monoclinic SnTa$_2$S$_6$ in C2/c by ML-r2SCAN shifted to the HSE06 gap -> Abbe number 6.3
tetragonal ZnHfN$_2$ in I$\bar{4}$2d by ML-r2SCAN shifted to the HSE06 gap -> Abbe number 20.3
monoclinic KMnNO$_3$F$_3$ in P2$_1$/c by ML-r2SCAN+U shifted to the HSE06 gap -> Abbe number 25.2
triclinic C$_{15}$H$_{12}$Br$_2$Ti$_2$ in P$\bar{1}$ by ML-r2SCAN+rVV10 shifted to the HSE06 gap -> Abbe number 12.4
trigonal Ce$_3$H$_9$AuC$_3$S$_2$O$_{21}$ in P3m1 by ML-r2SCAN shifted to the HSE06 gap -> Abbe number 8.7
CsHGa2F8 in R-3 by ML-r2SCAN+rVV10 shifted to the HSE06 gap -> Abbe number 100
triclinic NaTa$_2$(P$_3$O$_{10}$)(PO$_4$)$_2$ in P$\bar{1}$ by ML-r2SCAN shifted to the HSE06 gap -> Abbe number 37.6
TaV3Cd6O16 in R-3m by ML-r2SCAN shifted to the HSE06 gap -> Abbe number 23.9
HYMo2O8 in P2/c by ML-r2SCAN shifted to the HSE06 gap -> Abbe number 25.9
monoclinic K$_6$Rb$_4$Cr$_{10}$O$_{35}$ in C2/c by ML-r2SCAN shifted to the HSE06 gap -> Abbe number 17.6
Bi3Sn2O6Cl5 in C2/m by ML-r2SCAN shifted to the HSE06 gap -> Abbe number 25.6
rhombohedral Mg$_2$MnO$_2$Br in R$\bar{3}$m by ML-r2SCAN shifted to the HSE06 gap -> Abbe number 20.4
cubic LiLu$_2$AgO$_4$ in F$\bar{4}$3m by ML-r2SCAN+U shifted to the HSE06 gap -> Abbe number 28.7
monoclinic C$_{13}$H$_{19}$N$_3$O$_5$ in P2$_1$ by ML-r2SCAN+rVV10 shifted to the HSE06 gap -> Abbe number 25.0
triclinic N$_{15}$H$_{11}$ClTe in P$\bar{1}$ by ML-r2SCAN+rVV10 shifted to the HSE06 gap -> Abbe number 18.6
N18H15AlCl3P in P-1, #2 by ML-r2SCAN+rVV10 shifted to the HSE06 gap -> Abbe number 49.4
orthorhombic K$_4$Si$_2$O[Ga$_4$O$_8$(OH)]$_2$ in Pmmn by ML-r2SCAN shifted to the HSE06 gap -> Abbe number 56.0
rhombohedral Rb$_2$NaAl$_3$F$_{12}$ in R$\bar{3}$m by ML-r2SCAN shifted to the HSE06 gap -> Abbe number 126
triclinic K$_3$SnHg$_3$Au$_3$S$_9$ in P$\bar{1}$ by ML-r2SCAN+rVV10 shifted to the HSE06 gap -> Abbe number 9.7
Zn2N2S6 in C2/m by ML-r2SCAN+rVV10 shifted to the HSE06 gap -> Abbe number 12.6
rhombohedral ScAlF$_6$ in R$\bar{3}$ by ML-r2SCAN shifted to the HSE06 gap -> Abbe number 100
orthorhombic CaMgZn$_2$Se$_2$O$_2$ in Pbcn by ML-r2SCAN shifted to the HSE06 gap -> Abbe number 15.2
monoclinic Cs$_2$Mo$_5$O$_{16}$ in C2/c by ML-r2SCAN shifted to the HSE06 gap -> Abbe number 22.5
Zn2HfF8 in C2/m by ML-r2SCAN shifted to the HSE06 gap -> Abbe number 88